Estimated by a model fitted to DFT

ML-predicted r2SCAN+rVV10 run on NbIr (101) (P4/mmm) grown on Nb5Si3 (101) (I4/mcm) finished: work of separation (WoS) = 4.6 J m-2